P6RuPt [R-3m], (0001) surface by ML-DFT-r2SCAN → work function 4.99 eV
Tl2Pd3K [#191] by ML-DFT-r2SCAN → mean linear thermal expansion at 300 K 17.7 ppm/K
AgInBaSe2S [#2] by ML-r2SCAN+rVV10 → mean electron effective mass 0.28 electron masses
PbHfxGe1−xO3 (x = 0.5)–BaZrxTi1−xO3 (x = 0.5) heterointerface, pseudomorphic on SrZrO3(001) by an ML model of a dielectric-dependent hybrid with spin–orbit coupling (remark: this method failed a lab check) → hole barrier from the first layer into the second 0.74 eV
Cr2Rh6Ir [C2/m] by ML-DFT-r2SCAN → formation energy -0.11 eV per atom
Nb3NiF18 [#148] by ML-r2SCAN+rVV10 → bulk modulus 21.6 GPa
Mo2TmErCl2O8 [#12] by ML-DFT-r2SCAN (remark: without LO-TO splitting) → highest zone-center phonon frequency 989 cm⁻¹
Cd2CuN2 [#139], (001) surface plane by ML-r2SCAN+rVV10 → surface energy 0.78 J/m²